Machine-learning estimates, not calculations

Formula; Method; Interfacial work of separation [J/m²]
HfZrO4(102) [P21] [ferroelectric hafnia (210)] grown on GaN(11-20) [P63mc]; ML-predicted r2SCAN+rVV10; 1.6